Estimated by a model fitted to DFT

P63/mmc Ti(10-11) on Pm-3m TlCl(110) was studied in ML-r2SCAN+rVV10 (remark: this method failed a lab check: work of separation), where its work of separation equals 1.82 J m⁻². Within ML-r2SCAN+rVV10, a hexagonal La(0001)/MgBr₂(0001) stack (remark: this method failed a lab check: work of separation) is found to have a work of separation of 0.37 J m⁻². Within ML-r2SCAN+rVV10, a Ru(0001)/Ni₂Ge(100) stack is found to have a work of separation of 3.64 J m⁻². Within ML-r2SCAN+rVV10, CoAl(110) on top of baddeleyite-type ZrO₂(001) (remark: this method failed a lab check: a work of adhesion's change between two substrates) is found to have a work of separation of 1.58 J m⁻². Within ML-r2SCAN+rVV10, a HfB₂(112̄0)/Cr₃C₂(001) stack is found to have a work of separation of 5.47 J m⁻². a V₂GaC(101̄0)/LiZn(100) stack was studied in ML-r2SCAN+rVV10, where its work of separation equals 1.72 J m⁻². a Rh(110)/KAuO₂(001) stack was studied in ML-r2SCAN+rVV10 (remark: this method failed a lab check: work of separation), where its work of separation equals 0.46 J m⁻². Within ML-r2SCAN+rVV10, Fm-3m NdSe(100) on P63/mmc Ti2AlC(0001) is found to have a work of separation of 2.17 J m⁻².